K on a H-terminated diamond(111) substrate by ML-r2SCAN => interface energy -0.70 J/m2
Cd3Cl16Fe7 [P21/m, monoclinic] by ML-DD-r2SCANH with spin-orbit coupling => predicted energy gap 3.34 eV
PtTaTe3 [C2/m, monoclinic] by ML-PBEsol => K0 35.8 GPa
F8PdZn2 (11-20) [P63mc, hexagonal], from the bulk band edges by ML-HSE06 => ionisation energy 11.04 eV